# Estimates from a network trained on simulations for real and hypothetical materials (not simulated directly)

Within ML-r2SCAN meta-GGA, MnCu5Se (No. 123) is found to have a plasma frequency of 3.58 eV.